Approximate values from a learned model for real and hypothetical materials:

Calculations on I4/mmm Ba2ZrO4(110) on top of Im-3 IrSb3(110) with ML-r2SCAN+rVV10 (remark: this method failed a lab check) yield a work of separation (WoS) of 0.96 J/m^2. With ML-r2SCAN+rVV10, we obtain for Fm-3m Ag(110) on top of R-3m KNdTe2(10-14), coincidence cell 2 (remark: this method failed a lab check) a work of separation (WoS) of 0.88 J/m^2. With ML-r2SCAN+rVV10, we obtain for P6_3mc CdS(0001)A on top of Imm2 SrSi6N8(010) (remark: this method failed a lab check) a work of separation (WoS) of 1.29 J/m^2. With ML-r2SCAN+rVV10, we obtain for P6_3mc AlN(10-10) on top of P-62m CaAgP(10-10) (remark: this method failed a lab check) a work of separation (WoS) of 1.74 J/m^2.